Surrogate-model predictions

diamond cubic Si (space group Fd-3m), vacancy of Si next to interstitial Na by ML-DFT-HSE06 -> pair binding energy (> 0 is attractive) for EF at the CBM 1.46 eV
HfO2 (space group Pca21), Fe on Hf's site next to N on O's site by estimated DFT-HSE06 -> pair binding energy (> 0 is attractive) for (Fe_Hf-N_O)⁺ from Fe_Hf⁻ + N_O²⁺ 1.36 eV
wurtzite GaN (space group P63mc), O on N's site next to interstitial Mn by ML-estimated DFT-HSE06 (remark: shallow levels aren't counted) -> transition level ε(+/0) measured from the VBM 3.08 eV
4H-SiC (space group P63mc), P on Si's site next to interstitial Ni by ML-predicted DFT-HSE06 (remark: shallow levels aren't counted) -> transition level ε(+/0) measured down from the CBM 0.79 eV
beta-Si₃N₄, pair made of a Cd substitutional on Si and a Sc substitutional on Si by ML-predicted DFT-HSE06 -> pair binding energy (> 0 is attractive) for (Cd_Si-Sc_Si)⁺ from Cd_Si⁺ + Sc_Si⁰ 0.6 eV
theta-Al₂O₃, pair made of a C substitutional on Al and a Ca substitutional on Al by surrogate DFT-HSE06 -> pair binding energy (> 0 is attractive) for neutral defects 4.89 eV
2H-WSe₂ (space group No. 194), pair made of a Hf substitutional on W and a N substitutional on Se by ML-estimated DFT-HSE06 (remark: shallow levels aren't counted) -> transition level ε(−/2−) measured from the VBM 0.83 eV
tetragonal rutile SnO₂, pair made of a Ge substitutional on Sn and a Nb substitutional on Sn by ML-estimated DFT-HSE06 -> pair binding energy (> 0 is attractive) for EF at the CBM 0.08 eV
zircon (ZrSiO₄), pair made of a Ni substitutional on Si and interstitial N by estimated DFT-HSE06 -> pair binding energy (> 0 is attractive) for neutral defects 2.59 eV
cubic Y2O3 (space group Ia-3), Al on Y's site next to Ga on Y's site by ML-predicted DFT-HSE06 (remark: shallow levels aren't counted) -> transition level ε(+/0) measured from the VBM 1.04 eV
hexagonal BN, pair made of a Cd substitutional on B and interstitial O by ML-predicted DFT-HSE06 (remark: shallow levels aren't counted) -> transition level ε(−/3−) measured from the VBM 4.13 eV
cubic AlAs, pair made of a Cu substitutional on Al and a Nb substitutional on Al by ML-estimated DFT-HSE06 -> pair binding energy (> 0 is attractive) for (Cu_Al-Nb_Al)²⁻ from Cu_Al²⁻ + Nb_Al⁰ 0.13 eV
periclase (MgO), pair made of interstitial Ni and interstitial Ni by ML-estimated DFT-HSE06 -> pair binding energy (> 0 is attractive) for EF at the CBM 0.54 eV
GeO₂ (space group No. 152), migration of the I_O–V_O pair, α-quartz, q=+1 by surrogate DFT-HSE06 -> migration barrier 3.76 eV
zinc-blende GaP, pair made of a N substitutional on P and interstitial Cl by ML-predicted DFT-HSE06 -> pair binding energy (> 0 is attractive) for neutral defects 0.65 eV
AlN (space group P63mc), Mn migration by the interstitial mechanism, wurtzite, charge +1 by estimated DFT-r2SCAN -> migration barrier 2.61 eV